Estimated by a model fitted to DFT

## Fd-3m LaMg2(100) on P-6m2 ZrTe(10-10)
surrogate r²SCAN+rVV10 results
interfacial work of separation: 1.29 J/m^2

## P4/mmm FePt(101) on Pm-3n V3Si(110)
surrogate r²SCAN+rVV10 results
interfacial work of separation: 4.37 J/m^2

## NiSb(10-11)/WC(10-10) junction
surrogate r²SCAN+rVV10 results
interfacial work of separation: 3.2 J/m^2

## P-62m CaAgP(0001) on P63mc CdS(10-10)
surrogate r²SCAN+rVV10 results
interfacial work of separation: 1.02 J/m^2

## Mo(110)/CaMoO4(001) (scheelite structure)
surrogate r²SCAN+rVV10 results
remark: this method failed a lab check: a work of adhesion's change between two substrates
interfacial work of separation: 1.75 J/m^2

## Fe4N(100)/Sm2O2Se(01-11) junction
surrogate r²SCAN+rVV10 results
remark: this method failed a lab check: work of separation
interfacial work of separation: 2.16 J/m^2

## Zr5Al3C(10-11)/RbSmSe2(10-14) junction
surrogate r²SCAN+rVV10 results
remark: this method failed a lab check: work of separation
interfacial work of separation: 1.48 J/m^2

## AcH2(110)/BaMoO3(100) junction
surrogate r²SCAN+rVV10 results
interfacial work of separation: 2.54 J/m^2

## LiPb(10-11)/Ru(0001) junction
surrogate r²SCAN+rVV10 results
interfacial work of separation: 2.5 J/m^2

## Fm-3m Yb(111) on Pm-3m Sc3InN(111)
surrogate r²SCAN+rVV10 results
interfacial work of separation: 2.22 J/m^2

## NbGe2(10-10)/Mo5Ge3(100) junction
surrogate r²SCAN+rVV10 results
interfacial work of separation: 2.66 J/m^2

## P63/m Ti3Se4(11-20) on R-3m RbHoO2(0001)
surrogate r²SCAN+rVV10 results
remark: this method failed a lab check: work of separation
interfacial work of separation: 0.5 J/m^2

## Be(0001)/V3S(110) junction
surrogate r²SCAN+rVV10 results
interfacial work of separation: 3 J/m^2

## InTe(111)/TiN(100) junction
surrogate r²SCAN+rVV10 results
interfacial work of separation: 0.77 J/m^2

## TlI(001)/XeF3(11-1) junction
surrogate r²SCAN+rVV10 results
interfacial work of separation: 0.27 J/m^2

## P4/nmm PaAs2(001) on Fm-3m Al(100)
surrogate r²SCAN+rVV10 results
interfacial work of separation: 1.35 J/m^2

## β-Co(111)/CuInS2(110) junction
surrogate r²SCAN+rVV10 results
remark: this method failed a lab check: work of separation
interfacial work of separation: 1.9 J/m^2

## CoSn2(100)/Ga(111) junction
surrogate r²SCAN+rVV10 results
interfacial work of separation: 1.52 J/m^2

## Im-3m Li(100) on R-3m AgScO2(11-20)
surrogate r²SCAN+rVV10 results
remark: this method failed a lab check: work of separation
interfacial work of separation: 1.72 J/m^2

## Co2FeAl(110)/SrMg(100) junction
surrogate r²SCAN+rVV10 results
interfacial work of separation: 2.19 J/m^2

## IrGe(011)/Li2Se(111) junction
surrogate r²SCAN+rVV10 results
remark: this method failed a lab check: work of separation
interfacial work of separation: 0.86 J/m^2

## Ba2Nb5O9(001)/Au(111) junction
surrogate r²SCAN+rVV10 results
interfacial work of separation: 1.56 J/m^2

## AgScO2(0001)/KMgH3(110) junction
surrogate r²SCAN+rVV10 results
interfacial work of separation: 1.76 J/m^2

## BaAg5(10-10)/RuGa2(010) junction
surrogate r²SCAN+rVV10 results
remark: this method failed a lab check: work of separation
interfacial work of separation: 2.13 J/m^2